| Compound | Symmetry | System | Theory | Remark | Result |
|---|---|---|---|---|---|
| SnZnAsP | I2₁2₁2₁ | point defect Al_Zn | ML-r2SCAN with HSE06 band edges | further charges may be stable | E(+1/0) - E_VBM 1.1 eV |
| V₂NbO₆ | Pc | - | ML-r2SCAN+U | - | G-modulus 94 GPa |
| HfOs contact on diamond (001) | - | - | ML-r2SCAN with HSE06 band edges | this method failed a lab check | electron injection barrier 4.3 eV |
| InGaAs₂ covered by a-Nd₀.₈Ta₀.₂O₁.₇ | - | - | ML-r2SCAN with hybrid band edges | a learned potential made the glass; this method failed a lab check; 4f levels left out | conduction band lineup (insulator measured from the semiconductor) 2.7 eV |
| Ca3GeH2 | Cmcm | at 300 K | ML-r2SCAN | - | κ_lat without phonon-isotope scattering 2.6 W/(m·K) |
| 1L-MoSSe (Se side down) contacted by Nb₂CS₂ | - | - | ML-r2SCAN+rVV10 with HSE06 band edges | this method failed a lab check | electron injection barrier 1.7 eV |
| film of Imm2 Cu₂GeTe₃ (101) on R3m MoS₂ (0001), fit 2 | - | - | ML-r2SCAN+rVV10 with HSE06 band edges | this method failed a lab check | electron injection barrier 0.5 eV |
| Hg₃Cu₂Zn₅F₂₀ | R-3m | - | ML-r2SCAN+rVV10 | - | E_form -2.1 eV/atom |
| a-Al₂O₃ covered by crystalline Hf₃WN₄, with 2 interfacial O atoms per nm² | - | - | ML-r2SCAN | a learned potential made the glass; this method failed a lab check | WF_eff 4.0 eV |
| Ca5Hf2Ti3O15 | Pmm2 | - | ML-r2SCAN | - | estimated electronic band gap 2.9 eV |
| amorphous Te69Ti14Co12Ni5 | - | - | ML-r2SCAN | a learned potential made the glass | per-atom formation energy -0.2 eV/atom |
| Be₂Nb₃C | P4₁32 | - | ML-r2SCAN | - | αV/3 at room temperature 6 ppm/K |